Q: What does ML-DFT (r2SCAN) give for an Ag3Bi electrode on amorphous Al2O3 (remark: a learned potential made the glass; this method failed a lab check)?
A: The effective work function is 4.17 eV.

Task: estimate the ML-DFT (r2SCAN) result for Cd3N on amorphous ZrO2 (remark: a learned potential made the glass; this method failed a lab check).
Answer: effective work function 3.98 eV